In0.5Al0.5As/AlAs0.4375Sb0.5625 on GaAs(001) by ML-HSE06 with spin–orbit coupling (remark: this method failed a lab check) -> VBM of the first layer relative to the second layer -0.44 eV
interface of Al0.875In0.125As with In0.4375Ga0.5625As (substrate: GaAs(001)) by ML-HSE06 with spin–orbit coupling (remark: this method failed a lab check) -> VBM of the first layer relative to the second layer -0.59 eV
interface of In0.375Al0.3125Ga0.3125Sb with In0.875Al0.125Sb (substrate: In0.5Ga0.5Sb(001)) by ML-HSE06 with spin–orbit coupling (remark: this method failed a lab check) -> VBM of the first layer relative to the second layer -0.16 eV
interface of Zn0.25Cd0.75Se with In0.75Ga0.25As (substrate: In0.5625Ga0.4375P(001)) by ML-HSE06 with spin–orbit coupling (remark: this method failed a lab check) -> VBM of the first layer relative to the second layer -0.88 eV
interface of Si0.09375Ge0.90625 with Si0.59375Ge0.40625 (substrate: Si(001)) by ML-HSE06 with spin–orbit coupling (remark: this method failed a lab check) -> VBM of the first layer relative to the second layer 0.53 eV
interface of In0.5625Al0.1875Ga0.25As with In0.5Ga0.5Sb (substrate: In0.0625Ga0.9375Sb(001)) by ML-HSE06 with spin–orbit coupling (remark: this method failed a lab check) -> VBM of the first layer relative to the second layer -0.65 eV
interface of GaP0.1875Sb0.8125 with In0.75Ga0.25As0.875P0.125 (substrate: InP(001)) by ML-HSE06 with spin–orbit coupling (remark: this method failed a lab check) -> VBM of the first layer relative to the second layer 0.61 eV
interface of In0.1875Al0.125Ga0.6875As with InAs0.125P0.875 (substrate: InP(001)) by ML-HSE06 with spin–orbit coupling (remark: this method failed a lab check) -> VBM of the first layer relative to the second layer 0.40 eV
interface of Cd0.3125Mg0.6875S with Ge (substrate: InP(001)) by ML-HSE06 with spin–orbit coupling (remark: this method failed a lab check) -> VBM of the first layer relative to the second layer -2.33 eV
interface of GaAs0.1875Sb0.8125 with In0.25Al0.75P (substrate: InP(001)) by ML-HSE06 with spin–orbit coupling (remark: this method failed a lab check) -> VBM of the first layer relative to the second layer 1.27 eV
interface of GaP0.5Sb0.5 with Al0.5625Ga0.4375P (substrate: GaAs(001)) by ML-HSE06 with spin–orbit coupling (remark: this method failed a lab check) -> VBM of the first layer relative to the second layer 1.05 eV
interface of AlAs with In0.875Ga0.125P (substrate: In0.375Al0.625As(110)) by ML-HSE06 with spin–orbit coupling (remark: this method failed a lab check) -> VBM of the first layer relative to the second layer -0.03 eV
interface of In0.9375Ga0.0625P with InAs0.25P0.75 (substrate: AlP0.8125Sb0.1875(110)) by ML-HSE06 with spin–orbit coupling (remark: this method failed a lab check) -> VBM of the first layer relative to the second layer -0.22 eV
In0.375Ga0.625As0.25P0.75/AlAs0.1875Sb0.8125 on ZnTe(001) by ML-HSE06 with spin–orbit coupling (remark: this method failed a lab check) -> VBM of the first layer relative to the second layer -0.11 eV
interface of In0.375Ga0.625As0.75P0.25 with Al0.5Ga0.5As (substrate: CdS(001)) by ML-HSE06 with spin–orbit coupling (remark: this method failed a lab check) -> VBM of the first layer relative to the second layer 0.12 eV
In0.5Ga0.5P/AlAs on InP(001) by ML-HSE06 with spin–orbit coupling (remark: this method failed a lab check) -> VBM of the first layer relative to the second layer 0.12 eV